{"compound": "Ti5Pd4Ni", "space_group": "No. 123", "method": "ML-DFT (r2SCAN)", "daylight through a 10 nm film [%]": 31.8}
{"compound": "Y6CN5", "space_group": "No. 12", "method": "ML-DFT (r2SCAN)", "daylight through a 10 nm film [%]": 61.0}
{"compound": "S2Pd4InSn", "space_group": "P6/mmm", "method": "ML-DFT (r2SCAN)", "daylight through a 10 nm film [%]": 31.9}
{"compound": "Sr7Mg7Ti9GaPd12", "space_group": "Immm", "method": "ML-DFT (r2SCAN)", "daylight through a 10 nm film [%]": 31.3}
{"compound": "Y5TaN6", "space_group": "No. 12", "method": "ML-DFT (r2SCAN)", "daylight through a 10 nm film [%]": 89}
{"compound": "Sr8FeSn8Rh3", "space_group": "No. 31", "method": "ML-DFT (r2SCAN)", "daylight through a 10 nm film [%]": 34.1}
{"compound": "Rb3Ce7", "space_group": "No. 65", "method": "ML-DFT (r2SCAN)", "daylight through a 10 nm film [%]": 27.8}
{"compound": "Sc8F2N3", "space_group": "No. 12", "method": "ML-DFT (r2SCAN)", "daylight through a 10 nm film [%]": 42.4}
{"compound": "LaNdCo2P2Pt2Rh2", "space_group": "No. 123", "method": "ML-DFT (r2SCAN)", "daylight through a 10 nm film [%]": 23.9}
{"compound": "Mg2Sb", "space_group": "Cmc21", "method": "ML-r2SCAN+rVV10", "daylight through a 10 nm film [%]": 20.0}
{"compound": "Hf3BiZn12", "space_group": "No. 123", "method": "ML-DFT (r2SCAN)", "daylight through a 10 nm film [%]": 22.4}
{"compound": "Ba10Ti3Zn5Pd3Au2", "space_group": "No. 87", "method": "ML-DFT (r2SCAN)", "daylight through a 10 nm film [%]": 36.8}